| Formula | Space group | Functional | Elastic tensor component C44 [GPa] |
|---|---|---|---|
| monoclinic Sc3Nb2Te | C2/m | ML-r2SCAN+rVV10 | 46.4 |
| tetragonal In3GaFeSnBi4 | P4/mmm | ML-r2SCAN | 8.3 |